Task: estimate the ML-r²SCAN result for Zr6VAl5 [Cmmm].
Answer: resistivity ρ at 300 K 98 μΩ cm

Q: What does ML-r2SCAN with hybrid band edges give for amorphous La2Zn2O5 on monolayer MoS2 (remark: a learned potential made the glass; this method failed a lab check)?
A: The conduction band offset (CBO, La$_{2}$Zn$_{2}$O$_{5}$ minus MoS$_{2}$) is 2.67 eV.